Surrogate-model predictions

* 4H-SiC, P_C-Na_i pair: ML-HSE06 binding energy evaluated at the conduction band's bottom 0.05 eV
* monoclinic HfO2, N_i defect paired with Sn on the Hf sublattice at nearest-neighbour distance: surrogate HSE06 reaction energy gain for Sn_Hf(-2) + N_i(-3) → Sn_Hf–N_i(-5) -0.76 eV
* silicon, first-neighbour pair formed by a single Cu interstitial and the Na_i defect: ML-predicted HSE06 binding energy (attraction positive) for Cu_i(+1) + Na_i(+1) → Cu_i–Na_i(+2) -0.23 eV
* diamond, nearest-neighbour configuration of Pt on the C sublattice and a single Mg atom replacing C: surrogate HSE06 binding energy (positive if they attract) (Fermi level at the valence band's top) 5 eV
* zinc-blende GaAs in F-43m, Be on Ga's site next to In on Ga's site: ML-HSE06 pair binding energy at total charge -1 0.02 eV
* zinc-blende SiGe in F-43m, Ta at a Si site beside substitutional Mn on the Si sublattice, an ordered alloy: ML-predicted HSE06 binding energy (positive if they attract) (Mn_Si(-1) + Ta_Si(0) → Mn_Si–Ta_Si(-1)) 0.36 eV
* zincite (ZnO), Sb in place of one Zn atom beside a Ca_Zn substitution: surrogate HSE06 binding energy (positive if they attract) (Fermi level at mid-gap) 0.08 eV
* cuprite (Cu2O), missing Cu atom beside Ga at a Cu site: ML-predicted HSE06 pair binding energy at total charge +1 1.67 eV
* bixbyite In2O3, Al at a site normally held by In next to the Sc-on-In substitution: surrogate HSE06 stabilization energy of the pair in Al_In(+1) + Sc_In(0) → Al_In–Sc_In(+1) 0.15 eV
* α-SnO in P4/nmm, In at a site normally held by Sn paired with the Li_i defect at nearest-neighbour distance: surrogate HSE06 pair binding energy (In_Sn(-1) + Li_i(+1) → In_Sn–Li_i(0)) 0.3 eV
* orthorhombic Si2N2O, nearest-neighbor pair of a Si interstitial and Be on the Si site: surrogate HSE06 binding energy (positive if they attract) (Be_Si(-2) + Si_i(0) → Be_Si–Si_i(-2)) 0.89 eV
* rutile TiO2 in P42/mnm, nearest-neighbour pair of the Li_i defect and an extra C atom between lattice sites: ML-predicted HSE06 energy lowering upon pairing, C_i(+4) + Li_i(+1) → C_i–Li_i(+5) 0.12 eV
* monoclinic Ga2O3, one Si atom in place of a host Ga atom directly beside interstitial Na: ML-predicted HSE06 binding energy of the neutral pair -0.39 eV
* wurtzite AlN, O on N's site next to Sb on Al's site: surrogate HSE06 charge-neutral pair binding energy 2.04 eV
* monoclinic ZrO2 in P21/c, complex of barium on the zirconium site and indium at a zirconium site: ML-HSE06 binding energy of the neutral pair 1.06 eV
* h-BN, one Fe atom in place of a host B atom with a single As atom replacing N as its nearest neighbour: ML-predicted HSE06 pair binding energy for a Fermi level at the valence band's top 1.86 eV
* zinc-blende CdTe, single Ti atom replacing Cd and substitutional As on the Cd site side by side: ML-estimated HSE06 defect-pair binding energy for As_Cd(+1) + Ti_Cd(+1) → As_Cd–Ti_Cd(+2) -0.03 eV
* InGaZnO4 in P2/m, nearest-neighbor pair of Hf substituting for In and Al replacing a Zn atom, an ordered alloy: ML-HSE06 reaction energy gain for Al_Zn(+1) + Hf_In(+1) → Al_Zn–Hf_In(+2) -0.19 eV
* tetragonal SrTiO3 in I4/mcm, Ni on Ti's site next to Sn on Sr's site: ML-HSE06 neutral complex dissociation energy 3.51 eV
* Hf0.5Zr0.5O2 in hafnia's polar orthorhombic form, with Hf and Zr in alternate (001) planes, one Ti atom in place of a host Hf atom directly beside Mg occupying one Zr site: ML-estimated HSE06 charge-neutral pair binding energy 0.4 eV
* α-quartz SiO2 in P3221, B on Si's site next to interstitial vanadium (V, which isn't a vacancy): ML-predicted HSE06 hybrid DFT pairing energy for B_Si′ + vanadium_i^{••} -> (B_Si–vanadium_i)^{•} (positive = bound) 3.47 eV
* 2H-WS2 in P63/mmc, complex of P in place of one S atom and substitutional P on the S sublattice: ML-predicted HSE06 stabilization energy of the pair in P_S(-1) + P_S(-1) → P_S–P_S(-2) -0.29 eV
* α-Al2O3 in R-3c, Mg on Al's site next to Mg on Al's site: surrogate HSE06 binding energy evaluated at the conduction band's bottom -0.51 eV
* bixbyite Y2O3, complex of Sn substituting for Y and an O vacancy: surrogate HSE06 reaction energy gain for Sn_Y(-1) + v_O(0) → Sn_Y–v_O(-1) 1.25 eV